Estimates for ideal, clean interfaces

formula	method	remark	result
rock-salt TbAs (100)/rhombohedral AlF₃ (101̄4) interface	ML-predicted r2SCAN+rVV10	this method failed a lab check: work of separation	work per unit area to separate the interface into two free surfaces 0.8 J/m²
CuPd (110)/Sc-terminated ScB₂ (0001)	ML-predicted r2SCAN+rVV10	this method has passed no lab check, and failed one on pairs that react	reversible work per unit area to separate the interface into two free surfaces 4.1 J/m²